Learned estimates of DFT results for real and hypothetical materials

Calculations on a film of Bi₄Se₃(0001) on MgAs₄(100) with ML-r²SCAN+rVV10 (remark: this method failed a lab check) yield a work of separation of 0.37 J m-2.

With ML-r2SCAN, we obtain for Ge2 Pt2 Sr1 (No. 129) an E_form of -0.85 eV atom⁻¹.

With ML-r²SCAN+rVV10, we obtain for R3m InSe(0001) on Im-3m W(100) (remark: this method failed a lab check) a work of separation of 2.37 J m-2.

Calculations on crystalline HfRe on an a-HfO₂ substrate with ML-r2SCAN (remark: a learned potential made the glass; this method failed a lab check) yield an effective work function of 3.73 eV.